{"formula": "SiBaO₃ on top of Si", "xc": "ML-r²SCAN with hybrid band edges", "remark": "a learned potential made the glass; this method failed a lab check", "electron barrier [eV]": 2.00}
{"formula": "amorphous Si2O3 on monolayer MoSe2", "xc": "ML-r²SCAN with hybrid band edges", "remark": "a learned potential made the glass; this method failed a lab check", "electron barrier [eV]": 2.80}
{"formula": "Si₀.₇Ge₀.₃O₂ on top of single-layer MoS₂", "xc": "ML-r²SCAN with hybrid band edges", "remark": "a learned potential made the glass; this method failed a lab check", "electron barrier [eV]": 2.32}
{"formula": "amorphous Sc0.9Al0.1O1.5 on GaN", "xc": "ML-r²SCAN with hybrid band edges", "remark": "a learned potential made the glass; this method failed a lab check", "electron barrier [eV]": 1.81}
{"formula": "amorphous Sc0.8Ti0.2O1.6 on GaN", "xc": "ML-r²SCAN with hybrid band edges", "remark": "a learned potential made the glass; this method failed a lab check", "electron barrier [eV]": 1.39}
{"formula": "Al₀.₉Tm₀.₁O₁.₅ on top of single-layer MoSe₂", "xc": "ML-r²SCAN with hybrid band edges", "remark": "a learned potential made the glass; this method failed a lab check; 4f levels left out", "electron barrier [eV]": 1.86}
{"formula": "amorphous Be0.5Zr0.5O1.29N0.14 on Si", "xc": "ML-r²SCAN with hybrid band edges", "remark": "a learned potential made the glass; this method failed a lab check", "electron barrier [eV]": 1.28}
{"formula": "Ho₀.₇Ga₀.₃O₁.₅ on top of 3C-SiC", "xc": "ML-r²SCAN with hybrid band edges", "remark": "a learned potential made the glass; this method failed a lab check; 4f levels left out", "electron barrier [eV]": 2.28}